ML estimates for known or invented materials (not calculations):

Task: estimate the ML-r²SCAN result for Ru3Cr on amorphous SiO2 (remark: a learned potential made the glass).
Answer: ideal work of separation with unrelaxed surfaces 1.03 J/m2

Q: What does ML-r2SCAN+rVV10 give for monolayer WS2 supported on Cr(110)?
A: The work of separation without relaxation is 1.73 J/m2.

Task: estimate the ML-r²SCAN result for FeMgY23Si7 (P1).
Answer: G-modulus 32.4 GPa

Task: estimate the ML model of a dielectric-dependent hybrid + SOC result for β-(AlxGa1−x)2O3 (x = 0.75)/β-Al0.25In0.25Ga1.5O3, coherently strained to (010)-oriented β-Ga2O3 (remark: this method failed a lab check).
Answer: conduction band offset ΔE_c (positive if lower in β-Al1.5Ga0.5O3) -1.47 eV

Q: What does ML-r2SCAN+rVV10 give for bcc Na(100) grown on tetragonal SnO2(100), coincidence cell 2 (remark: this method failed a lab check)?
A: The work of separation is 1.65 J/m2.

Q: What does ML-r2SCAN+rVV10 give for bcc Cr(100) grown on kesterite Cu2ZnSnS4(100) (remark: this method failed a lab check)?
A: The work of separation is 2.26 J/m2.

Task: estimate the ML-r2SCAN+rVV10 result for TlNaTe2 (I-42d) (remark: without LO-TO splitting).
Answer: highest Γ-point phonon frequency 177 cm^-1

Task: estimate the ML-r²SCAN result for Zn3Sb2Se6 (P-1).
Answer: G-modulus 13.1 GPa